Estimated by a model fitted to DFT

estimated HSE06 predicts that a complex of one Sr atom in place of a host Hf atom and a single I atom replacing O at nearest-neighbour separation in baddeleyite-type HfO2 has a binding energy (positive if they attract) (I_O(+3) + Sr_Hf(+1) → I_O–Sr_Hf(+4)) of 1.96 eV.